Estimates, from a fitted model

Columns: ML-estimated highest optical phonon frequency [cm⁻¹]; ML-estimated room-temperature thermal conductivity [W m⁻¹ K⁻¹]; ML-estimated bulk modulus B [GPa]; ML-estimated volume per atom [Å³ per atom]
K₁.₉₉Na₀.₀₁O₂ = 772 1.58 35.8 19.04
Rb5SiP3 [Pnma] = 551 0.80 19.4 32.5
La₂CoCO₆ = 1313 2.20 124 12.24
LiPH₆ = 2188 2.80 9.5 10.40
Ba₂SrOsO₆ = 769 1.76 119 15.52
Mg2As1.06P0.94O7 = 1202 4.19 109 11.24
NdZr₆ [No. 221] = 184 13.4 76 24.5
SmGdIrO5 = 697 2.88 157 13.33